ML-r2SCAN gives Ca1 H1 Li1 O4 Si1 (P6₃/mmc) (T/K = 300) a lattice contribution to the thermal conductivity with 100 nm grains of 3.74 W/(m·K).
ML-r2SCAN+U predicts that MnGaVO4 (P4122) (at 300 K) has a lattice contribution to the thermal conductivity with 100 nm grains of 6.4 W/(m·K).
ML-r2SCAN+rVV10 predicts that SbSiSe3 (R-3) (at 300 K) has a lattice contribution to the thermal conductivity with 100 nm grains of 1.35 W/(m·K).
ML-r2SCAN gives K2LiAlO3 (Cmme) (at 300 K) a lattice contribution to the thermal conductivity with 100 nm grains of 2.69 W/(m·K).
ML-r2SCAN predicts that Be4 Hg1 Te4 (R3m) (T/K = 300) has a lattice contribution to the thermal conductivity with 100 nm grains of 6.9 W/(m·K).
ML-r2SCAN+rVV10 gives Ag3TaSe2S2 (Cmm2) (at 300 K) a lattice contribution to the thermal conductivity with 100 nm grains of 0.90 W/(m·K).
ML-r2SCAN+U gives Ba2 Mn1 O3 (C2/c) (T/K = 300) a lattice contribution to the thermal conductivity with 100 nm grains of 1.52 W/(m·K).
ML-r2SCAN+U predicts that Cu2 O4 Sn1 Zn1 (P2/m) (T/K = 300) has a lattice contribution to the thermal conductivity with 100 nm grains of 6.5 W/(m·K).
ML-r2SCAN gives BaH2 (Pnma) (at 300 K) a lattice contribution to the thermal conductivity with 100 nm grains of 3.67 W/(m·K).
ML-r2SCAN+rVV10 predicts that As2 Ba2 Ca1 O1 Sr1 (P2₁/c) (T/K = 300) has a lattice contribution to the thermal conductivity with 100 nm grains of 1.02 W/(m·K).
ML-r2SCAN predicts that Ba3 O9 Pt1 Se1 Y1 (C2/m) (T/K = 300) has a lattice contribution to the thermal conductivity with 100 nm grains of 1.82 W/(m·K).
ML-r2SCAN predicts that B1 Ba6 O20 P5 (P1̄) (T/K = 300) has a lattice contribution to the thermal conductivity with 100 nm grains of 0.72 W/(m·K).
ML-r2SCAN predicts that Ac4 La2 Li3 O18 V3 (P2₁/c) (T/K = 300) has a lattice contribution to the thermal conductivity with 100 nm grains of 1.31 W/(m·K).
ML-r2SCAN predicts that O7 Pt2 Tl2 (Fd3̄m) (T/K = 300) has a lattice contribution to the thermal conductivity with 100 nm grains of 5.2 W/(m·K).
ML-r2SCAN gives Co1 In1 K6 Se10 Tb3 (Cm) (T/K = 300) a lattice contribution to the thermal conductivity with 100 nm grains of 0.88 W/(m·K).
ML-r2SCAN+U gives Mn3 O4 V1 (P2/c) (T/K = 300) a lattice contribution to the thermal conductivity with 100 nm grains of 6.0 W/(m·K).
ML-r2SCAN gives barium orthoplumbate (Pbam) (T/K = 300) a lattice contribution to the thermal conductivity with 100 nm grains of 2.79 W/(m·K).
ML-r2SCAN+rVV10 gives Ba6 Bi10 Ca6 Mg1 (Cmc2₁) (T/K = 300) a lattice contribution to the thermal conductivity with 100 nm grains of 0.63 W/(m·K).
ML-r2SCAN predicts that Ag2 O11 Ta4 (Cc) (T/K = 300) has a lattice contribution to the thermal conductivity with 100 nm grains of 1.35 W/(m·K).
ML-r2SCAN gives F1 Ni4 O12 P3 Sr1 (P6₃) (T/K = 300) a lattice contribution to the thermal conductivity with 100 nm grains of 2.01 W/(m·K).
ML-r2SCAN gives NaLiPtSe2 (Cmc21) (at 300 K) a lattice contribution to the thermal conductivity with 100 nm grains of 1.70 W/(m·K).
ML-r2SCAN predicts that O4 Sr2 Zr1 (C2/m) (T/K = 300) has a lattice contribution to the thermal conductivity with 100 nm grains of 3.77 W/(m·K).
ML-r2SCAN gives Ba3AcPtRuO9 (C2/m) (at 300 K) a lattice contribution to the thermal conductivity with 100 nm grains of 1.12 W/(m·K).
ML-r2SCAN+rVV10 predicts that As1 O1 Sb1 Sr2 Zn2 (I4mm) (T/K = 300) has a lattice contribution to the thermal conductivity with 100 nm grains of 2.15 W/(m·K).
ML-r2SCAN+U predicts that Cd1 Co1 O8 S2 (P1̄) (T/K = 300) has a lattice contribution to the thermal conductivity with 100 nm grains of 1.29 W/(m·K).
ML-r2SCAN predicts that O10 Si3 Sr1 Y2 (P2₁/m) (T/K = 300) has a lattice contribution to the thermal conductivity with 100 nm grains of 2.67 W/(m·K).
ML-r2SCAN gives Fe1 Mg1 S2 (I4̄2d) (T/K = 300) a lattice contribution to the thermal conductivity with 100 nm grains of 6.4 W/(m·K).
ML-r2SCAN+U predicts that Ba2 Fe1 O3 (C2/c) (T/K = 300) has a lattice contribution to the thermal conductivity with 100 nm grains of 1.66 W/(m·K).
ML-r2SCAN+U gives RbNiAuF6 (P-31c) (at 300 K) a lattice contribution to the thermal conductivity with 100 nm grains of 1.14 W/(m·K).
ML-r2SCAN gives Ba2BiAlTe5 (Pnma) (at 300 K) a lattice contribution to the thermal conductivity with 100 nm grains of 0.53 W/(m·K).
ML-r2SCAN gives Ni1 O4 Pt1 S1 (Imma) (T/K = 300) a lattice contribution to the thermal conductivity with 100 nm grains of 5.8 W/(m·K).
ML-r2SCAN+rVV10 predicts that Cu1 Ge1 La3 Se7 (P6₃) (T/K = 300) has a lattice contribution to the thermal conductivity with 100 nm grains of 1.20 W/(m·K).